Estimated by a model fitted to DFT

Task: estimate the ML-estimated r2SCAN+rVV10 result for orthorhombic yttrium fluoride (101)/tetragonal bismuth oxytelluride (101).
Answer: interface separation energy 0.51 J m⁻²

Q: What does ML-estimated r2SCAN+rVV10 give for orthorhombic Ru2Si (001)/cementite-type Cr3C (011)?
A: The interface separation energy is 5.13 J m⁻².

Q: What does ML-estimated r2SCAN+rVV10 give for cubic ZrRh3 (110)/monoclinic Ba2ZnO3 (001) (remark: this method failed a lab check: work of separation)?
A: The interface separation energy is 1.71 J m⁻².

Q: What does ML-estimated r2SCAN+rVV10 give for α-W (110)/MAX-phase Zr2InN (10-10)?
A: The interface separation energy is 2.38 J m⁻².

Task: estimate the ML-estimated r2SCAN+rVV10 result for cubic barium oxide (100)/perovskite yttrium scandate (001).
Answer: interface separation energy 0.9 J m⁻²

Q: What does ML-estimated r2SCAN+rVV10 give for tetragonal tungsten disilicide (110)/bcc lithium (110)?
A: The interface separation energy is 2.03 J m⁻².

Task: estimate the ML-estimated r2SCAN+rVV10 result for orthorhombic zinc orthostannate (100) [spinel (110)]/rhombohedral praseodymium aluminate (10-14).
Answer: interface separation energy 1.78 J m⁻²

Q: What does ML-estimated r2SCAN+rVV10 give for rhombohedral NaHoS2 (10-14)/rock-salt lithium fluoride (100)?
A: The interface separation energy is 0.45 J m⁻².

Q: What does ML-estimated r2SCAN+rVV10 give for hexagonal nickel nitride (0001)/tetragonal molybdenum disilicide (110)?
A: The interface separation energy is 4.78 J m⁻².

Task: estimate the ML-estimated r2SCAN+rVV10 result for tetragonal potassium azide (001)/cubic potassium chloride (100).
Answer: interface separation energy 0.29 J m⁻²

Task: estimate the ML-estimated r2SCAN+rVV10 result for orthorhombic niobium monoboride (111)/tetragonal niobium arsenide (103).
Answer: interface separation energy 3.13 J m⁻²

Task: estimate the ML-estimated r2SCAN+rVV10 result for palmierite-type barium orthovanadate (0001)/cubic magnesium aluminate (111).
Answer: interface separation energy 2.3 J m⁻²